Surrogate-model predictions for possibly hypothetical materials (not calculations)

Q: What does ML-r2SCAN give for orthorhombic ZnHg3Se4 (Amm2, orthorhombic)?
A: The high-frequency dielectric constant ε_∞ (r2SCAN) is 11.1.

Q: What does ML-r2SCAN+rVV10 give for trigonal CsLiZrCl6 (P-31c, trigonal)?
A: The formation energy from the elements is -2.26 eV per atom.

Task: estimate the ML-r2SCAN+rVV10 result for non-crystalline boron silicon strontium aluminum oxide (B0.43Si0.41Sr0.09Al0.07O1.66) (remark: a learned potential made the glass).
Answer: Young's modulus (Y) 47.1 GPa

Task: estimate the ML-HSE06 result for monoclinic Li2EuGeSe2S2 (C2, monoclinic).
Answer: optical dielectric constant 5.02

Q: What does ML-r2SCAN with HSE06 band edges give for Nb3In on a Si (001) substrate, with interfacial Li (remark: this method failed a lab check)?
A: The Φ_Bn is 0.30 eV.

Q: What does ML-r2SCAN+rVV10 give for rhombohedral RbKAl2Br8 (R-3, rhombohedral)?
A: The hole eff. mass is 7.5 m_0.

Task: estimate the ML-r2SCAN+rVV10 result for a neutral Se vacancy in Tb4SiSe3 (I4/mmm) (Se-rich).
Answer: formation energy 4.83 eV

Q: What does ML-r2SCAN give for the (31-2) surface of Y8Zr2ZnGe8 (C2/m)?
A: The WF is 3.58 eV.

Task: estimate the ML-r2SCAN result for K6PS5Br (Cc) (remark: without LO-TO splitting).
Answer: highest phonon wavenumber at q = 0 (without LO–TO splitting) 521 1/cm

Q: What does ML-r2SCAN give for rhombohedral HfZnSiF (R-3m, rhombohedral)?
A: The ħω_p is 3.27 eV.

Q: What does ML-HSE06 give for the (10-10) surface of BaZn4Si3N4O5 (P61) (from the bulk band edges)?
A: The ionization energy is 6.10 eV.

Task: estimate the ML-r2SCAN result for monoclinic NaMgZn2Ag5F9 (C2/m, monoclinic).
Answer: formation energy from the elements -2.03 eV per atom

Task: estimate the ML-r2SCAN with HSE06 band edges result for Li on Cd's site in Cu2CdSiS4 (Pmn21) (remark: further charges may be stable).
Answer: (1-/0) defect level above the top of the valence band 0.11 eV

Task: estimate the ML-HSE06 result for Na2MgVF7 (Imma).
Answer: estimated E_gap 3.74 eV

Q: What does ML-r2SCAN+rVV10 give for InSe monolayer/Ag (111)?
A: The work per unit area to rigidly separate the interface is 0.59 J/m2.

Task: estimate the ML-r2SCAN result for non-crystalline hafnium boron oxide (Hf0.58B0.42O1.79) (remark: a learned potential made the glass).
Answer: ε(0) 12.4